Compound  Space group  Case  Functional  Remark  Result
Mn₆Th₄Ca₅Si₁₀  R3̄m  -  ML-DFT (r2SCAN)  -  energy of formation -0.57 eV/atom
amorphous P₂O₅/Al₂O₃-doped WO₃ (19.6 mol% P₂O₅ and 3.1 mol% Al₂O₃)  -  -  ML-r2SCAN+rVV10  a learned potential made the glass  Young's modulus 38.7 GPa
In0.375Ga0.625As0.8125Sb0.1875/In0.375Al0.625As on GaP(001)  -  -  ML-HSE06 with spin–orbit coupling  this method failed a lab check  electron barrier from the first layer into the second 0.16 eV
BiAlO3  Pcca  (010) surface  ML-DFT (r2SCAN)  -  ionization energy 4.94 eV
interface of In₀.₇₅Ga₀.₂₅As₀.₄₃₇₅P₀.₅₆₂₅ with In₀.₇₅Ga₀.₂₅P on In₀.₃₇₅Al₀.₆₂₅As(001)  -  -  ML-HSE06 with spin–orbit coupling  this method failed a lab check  electron barrier from the first layer into the second 0.21 eV
HfS₃  P2₁/m  substitutional nitrogen on the sulfur site  ML-hybrid DFT (HSE06)  further charges may be stable  transition level above valence band (0/-1) 1.20 eV
Sn₈Ni₃Mg₄  P4̄m2  (110) slab  ML-DFT (r2SCAN)  -  surface energy 0.64 J/m2
AuCdS₂  C2/m  migration of the sulfur interstitial, path: the easiest  ML-r2SCAN on a learned potential's paths  -  migration barrier 0.57 eV
Sc₃Mn on an a-ZrO₂ substrate, interfacial oxygen 7 nm⁻²  -  -  ML-DFT (r2SCAN)  a learned potential made the glass; this method failed a lab check  effective work function 3.50 eV
amorphous Si56In17Ti16B11 oxide  -  -  ML-r2SCAN+rVV10  a learned potential made the glass  density 3.08 g/cm³
NaYS₂ (0001) contacted by Hf (101̄0)  -  -  ML-r2SCAN+rVV10 with HSE06 band edges  this method failed a lab check  electron barrier 0.31 eV
single-layer ZrSe₂/Ti (0001) interface  -  -  ML-r2SCAN+rVV10 with HSE06 band edges  this method failed a lab check  electron barrier 0.43 eV
In₂ZnGeN₄  Pmn2₁  -  ML-DFT (r2SCAN)  -  bulk modulus 159 GPa
HoRh (110)/ZrS₃ (001)  -  -  ML-r2SCAN+rVV10  this method failed a lab check  work of separation 2.10 J/m²
film of Pt₃Sn (111) on Ti₂N (101)  -  -  ML-r2SCAN+rVV10  this method failed a lab check  work of separation 3.62 J/m²
Ni₃Sn₄ (201̄)/GaAs (110)  -  -  ML-r2SCAN+rVV10  this method failed a lab check  work of separation 1.20 J/m²
FeIn₃CrVO₁₀  R3̄  -  ML-hybrid DFT (HSE06)  -  estimated band gap 2.51 eV
film of W (110) on PdSi (111)  -  -  ML-r2SCAN+rVV10  this method failed a lab check  work of separation 4.11 J/m²
ZnLiO₂  C2/m  neutral vacant oxygen site, O-rich  ML-r2SCAN+U  -  defect formation energy 0.53 eV
O2AgF2Cl  Cmc21  -  ML-r2SCAN+rVV10  -  hole mass 4.2 m_e
MoSi₂CN₃  Pnma  -  ML-DFT (r2SCAN)  -  phonon-limited resistivity at 300 K 30.8 μΩ cm
MoP (0001)/SrSn (001), lattice match 2  -  -  ML-r2SCAN+rVV10  this method failed a lab check  work of separation 2.40 J/m²
GaInZn₄O₇  P6₃/mmc  paired Ga-on-Zn and Zn-on-Ga antisites, charge: 0  ML-DFT (r2SCAN)  -  energy to exchange two nearby atoms -0.15 eV
Zr2CdGeSe4  I-42m  -  ML-DFT (r2SCAN)  -  shear modulus 27.3 GPa